Estimated by a model fitted to DFT

{"formula": "Pm-3m ZrRh3(110) on P-3m1 Ta2C(01-11)", "xc": "ML-estimated r2SCAN+rVV10", "work of separation [J/m²]": 4.96}
{"formula": "face-centered cubic Au (110) deposited on half-Heusler NbFeSb (110)", "xc": "ML-estimated r2SCAN+rVV10", "remark": "this method failed a lab check: work of separation", "work of separation [J/m²]": 2.78}
{"formula": "Fm-3m Au(110) on P4/mmm NbRu(110)", "xc": "ML-estimated r2SCAN+rVV10", "work of separation [J/m²]": 3.51}
{"formula": "B1 ErAs (100) deposited on tetragonal BiOI (001)", "xc": "ML-estimated r2SCAN+rVV10", "remark": "this method failed a lab check: work of separation", "work of separation [J/m²]": 0.49}
{"formula": "cubic Ca (110) deposited on CsCl-type HoMg (100)", "xc": "ML-estimated r2SCAN+rVV10", "work of separation [J/m²]": 1.45}
{"formula": "Mo-terminated MoB2 (0001) with a Rh (001) overlayer", "xc": "ML-estimated r2SCAN+rVV10", "remark": "this method has passed no lab check, and failed one on pairs that react", "work of separation [J/m²]": 6.06}
{"formula": "Ce(111) on Ta-ended Ta2N(10−11) (ε-Fe2N structure)", "xc": "ML-estimated r2SCAN+rVV10", "remark": "this method has passed no lab check, and failed one on pairs that react", "work of separation [J/m²]": 3.76}
{"formula": "cubic NiAl (111) deposited on rhombohedral SmSI (0001)", "xc": "ML-estimated r2SCAN+rVV10", "remark": "this method failed a lab check: work of separation", "work of separation [J/m²]": 0.53}